Estimates for ideal, clean interfaces

{"compound": "bcc W(110) on an antifluorite Na2Te(111) substrate", "method": "ML-r2SCAN+rVV10", "remark": "this method failed a lab check: work of separation", "work of separation [J/m²]": 0.6}
{"compound": "β-Mo2N(101) on a cubic V3Sb(100) substrate", "method": "ML-r2SCAN+rVV10", "work of separation [J/m²]": 5.1}
{"compound": "Cmce P(010) on P42/mnm MgTa2O6(100)", "method": "ML-r2SCAN+rVV10", "work of separation [J/m²]": 0.3}
{"compound": "V(110) on top of SrMoO3(110)", "method": "ML-r2SCAN+rVV10", "remark": "this method has passed no lab check, and failed one on pairs that react", "work of separation [J/m²]": 3.5}
{"compound": "hexagonal Ti2GaC(0001) on a tetragonal CdAs2(100) substrate", "method": "ML-r2SCAN+rVV10", "remark": "this method failed a lab check: work of separation", "work of separation [J/m²]": 3.2}
{"compound": "cubic NiAl(110) on a cubic NiMnSb(111) substrate", "method": "ML-r2SCAN+rVV10", "work of separation [J/m²]": 2.9}
{"compound": "Td-WTe2(001) on a trigonal BaMg2Bi2(10-11) substrate", "method": "ML-r2SCAN+rVV10", "remark": "this method failed a lab check: work of separation", "work of separation [J/m²]": 0.4}
{"compound": "fluorite-type HgF2(110) on a monoclinic Ag2SiS3(001) substrate", "method": "ML-r2SCAN+rVV10", "work of separation [J/m²]": 0.5}
{"compound": "orthorhombic SnS(100) on a trigonal Ac2O3(0001) substrate", "method": "ML-r2SCAN+rVV10", "work of separation [J/m²]": 0.6}
{"compound": "Fm-3m InTe(111) on I-4 Ni3P(110)", "method": "ML-r2SCAN+rVV10", "work of separation [J/m²]": 1.5}
{"compound": "Fm-3m Rh(100) on Fddd TiGe2(010)", "method": "ML-r2SCAN+rVV10", "work of separation [J/m²]": 4.4}
{"compound": "α-Ti2Se(010) on a hexagonal Tm(0001) substrate", "method": "ML-r2SCAN+rVV10", "work of separation [J/m²]": 3}
{"compound": "trigonal Ta2C(0001) on a cubic TaN(100) substrate", "method": "ML-r2SCAN+rVV10", "work of separation [J/m²]": 3.8}
{"compound": "cubic Fe(100) on a cubic RbCaF3(100) substrate", "method": "ML-r2SCAN+rVV10", "remark": "this method failed a lab check: work of separation", "work of separation [J/m²]": 0.4}
{"compound": "cubic LaCd(100) on a cubic LuS(100) substrate", "method": "ML-r2SCAN+rVV10", "work of separation [J/m²]": 1.9}
{"compound": "kagome CoSn(10-10) on a 1T'-MoTe2(001) substrate", "method": "ML-r2SCAN+rVV10", "work of separation [J/m²]": 0.9}
{"compound": "Ca(001) on HfSiO4(100) (zircon structure)", "method": "ML-r2SCAN+rVV10", "remark": "this method failed a lab check: a work of adhesion's change between two substrates", "work of separation [J/m²]": 1.3}
{"compound": "hexagonal Ti5Si3(0001) on a cubic TiW(111) [bcc (111)] substrate", "method": "ML-r2SCAN+rVV10", "work of separation [J/m²]": 5}
{"compound": "tetragonal Ta3B2(110) on an orthorhombic KAuO2(001) substrate", "method": "ML-r2SCAN+rVV10", "remark": "this method failed a lab check: work of separation", "work of separation [J/m²]": 0.4}
{"compound": "δ-Ni2Si(100) on a cubic LaRu2(110) substrate", "method": "ML-r2SCAN+rVV10", "work of separation [J/m²]": 4.2}
{"compound": "orthorhombic Ir2Si(001) on a cubic TbHg(100) substrate", "method": "ML-r2SCAN+rVV10", "work of separation [J/m²]": 4}
{"compound": "cubic CsPbBr3(110) on a zinc-blende ZnTe(110) substrate", "method": "ML-r2SCAN+rVV10", "work of separation [J/m²]": 0.3}
{"compound": "Pm-3m VRh3(100) on Fm-3m KI(100)", "method": "ML-r2SCAN+rVV10", "remark": "this method failed a lab check: work of separation", "work of separation [J/m²]": 0.7}
{"compound": "hexagonal Zr5Ge3(10-10) on a tetragonal BiOBr(001) substrate", "method": "ML-r2SCAN+rVV10", "remark": "this method failed a lab check: work of separation", "work of separation [J/m²]": 1.2}
{"compound": "C40 TaGe2(10-10) on a hexagonal PtSn(10-10) substrate", "method": "ML-r2SCAN+rVV10", "work of separation [J/m²]": 2.3}
{"compound": "orthorhombic ScSi(001) on a rhombohedral YOF(0001) substrate", "method": "ML-r2SCAN+rVV10", "remark": "this method failed a lab check: work of separation", "work of separation [J/m²]": 0.7}
{"compound": "hexagonal Zr5Al3C(0001) on a rhombohedral InSe(0001) substrate", "method": "ML-r2SCAN+rVV10", "remark": "this method failed a lab check: work of separation", "work of separation [J/m²]": 1.7}
{"compound": "WC-type MoP(10-11) on a hexagonal MgB2(10-11) substrate", "method": "ML-r2SCAN+rVV10", "work of separation [J/m²]": 3}
{"compound": "Fm-3m YP(100) on Cmc21 Si2N2O(110)", "method": "ML-r2SCAN+rVV10", "remark": "this method failed a lab check: work of separation", "work of separation [J/m²]": 1.1}
{"compound": "Fd-3m TiW(110) [bcc (110)] on I-42d CuInSe2(101)", "method": "ML-r2SCAN+rVV10", "remark": "this method failed a lab check: work of separation", "work of separation [J/m²]": 2.7}
{"compound": "B2 YAg(110) on a rhombohedral Y2C(0001) substrate", "method": "ML-r2SCAN+rVV10", "work of separation [J/m²]": 1.8}
{"compound": "Pd(111) on KBr(110) (rock salt structure)", "method": "ML-r2SCAN+rVV10", "remark": "this method failed a lab check: a work of adhesion's change between two substrates", "work of separation [J/m²]": 0.6}